| formula | symmetry | system | theory | remark | result |
|---|---|---|---|---|---|
| Bi3BrS4 | P2_1/m, No. 11 | (1 0 0)-oriented surface | ML-r²SCAN | - | ionization energy 6.34 eV |
| InMnO6Te | P-31c, No. 163 | - | ML-r2SCAN+U and HSE06 | - | static dielectric constant κ 12.3 |
| Co6Fe3La2Rh3Sr4 | P6/mmm, No. 191 | - | ML-r²SCAN | - | predicted band gap 0.00 eV |
| Au2O11Se4 | C2/c, No. 15 | interstitial lithium | ML-DD-RSH-CAM | further charges may be stable | (+/0) donor level above the valence band 2.86 eV |
| F6GeH8N2 | P-3, No. 147 | - | ML-HSE | - | predicted band gap 8.42 eV |
| Zr2Cu2O2TeSe | P4mm | - | ML-r²SCAN | without LO-TO splitting | ω_max(Γ) 496 cm⁻¹ |
| Ba2GaFe2Ge4Rh8 | P31m | - | ML-GGA-PBEsol | - | predicted band gap 0.00 eV |
| Al3Ba7In21PbPt7Sr | I4mm, No. 107 | (1 1 0)-oriented surface | ML-r²SCAN | - | E_vac − E_F 3.41 eV |